Surrogate-model predictions

monoclinic HfO2 in P21/c, interstitial Cu next to interstitial H by surrogate hybrid DFT (HSE06) -> complex binding energy ((Cuᵢ–Hᵢ)²⁻ from Cuᵢ⁻ + Hᵢ⁻, energy cost of separating the pair) 0.15 eV
AlAs in F-43m, Te migration by the interstitial mechanism, zinc-blende, charge -2 by ML-DFT (r2SCAN) -> migration barrier 1.26 eV
4H-SiC in P6₃mc, Mg–As defect pair (Mg_{C}–As_{Si}) by ML-estimated hybrid DFT (HSE06) -> complex binding energy (neutral pair from neutral constituents, energy cost of separating the pair) 3.21 eV
low quartz (SiO₂), K–P defect pair (Kᵢ–P_{Si}) by ML-estimated hybrid DFT (HSE06) -> complex binding energy ((P_{Si}–Kᵢ)⁰ from P_{Si}⁻ + Kᵢ⁺, energy cost of separating the pair) 2.17 eV